Note: every value here is a machine-learned estimate of the named method's result; none was calculated or measured. Some random noise has been added.

The ML-predicted HSE06 data give the binding energy for neutral defects (positive means attraction) for a complex of an interstitial Co atom and an interstitial Al atom in zinc-blende Si₀.₅Ge₀.₅ (F4̄3m, modeled as an ordered alloy) as 1.23 eV.
Using ML-predicted HSE06, we find that the pair binding energy (neutral pair from neutral constituents, positive = bound) for the (Fe_Ge + Y_Ge) complex in zinc-blende GeSi (F-43m, #216, modeled as an ordered alloy) is 1.09 eV.
The pair stabilization energy (energy saved by combining two neutral defects into a neutral complex) that ML-predicted HSE06 assigns to oxygen occupying one Se site adjacent to antimony substituting for Se in 1L-WSe2 is 0.40 eV.
Within the ML-predicted HSE06 approximation, the binding energy (positive if they attract) (between neutral defects) for a complex of a Li dopant on a Si site and a Mg dopant on a Ge site in zinc-blende GeSi (an ordered alloy) takes the value about 2.2 eV.
Next is Al-site vanadium complexed with O-site Se in θ-Al2O3 (C2/m, #12), where ML-predicted HSE06 puts the Eb (neutral defects, > 0 is attractive) at 0.2 eV.
